Values estimated by a neural network.

Gd3Au5O12 in No. 2 by ML-r2SCANh -> low-frequency dielectric constant 11.9
Y7GeW8O32 in P1 by ML-r2SCAN+U and HSE06 -> low-frequency dielectric constant 19.0
C6H6O5S in No. 14 by ML-DFT-r2SCAN -> low-frequency dielectric constant 4.27
NaBaGaS3 in No. 62 by ML-r2SCANh -> low-frequency dielectric constant 10.9
ZnAlF5·2H2O in No. 74 by ML-DFT-r2SCAN -> low-frequency dielectric constant 6.27
BeAl3As3Te in No. 31 by ML-HSEsol -> low-frequency dielectric constant 9.8
SnGe7O8 in R3m by ML-r2SCAN+rVV10 -> low-frequency dielectric constant 11.6
Ca5NbN5 in No. 57 by ML-DFT-r2SCAN -> low-frequency dielectric constant 15.6
ordered Sc0.5Al0.5N in No. 14 by ML-HSEsol -> low-frequency dielectric constant 13.0
tricalcium tungstate in No. 148 by ML-DFT-HSE06 -> low-frequency dielectric constant 13.5
NaBa4Sc2Al8O18Cl3 in No. 102 by ML-DFT-r2SCAN -> low-frequency dielectric constant 10.7
GdSn22NbO48 in Cmm2 by ML-r2SCAN, with PBEsol's ε∞ -> low-frequency dielectric constant 13.8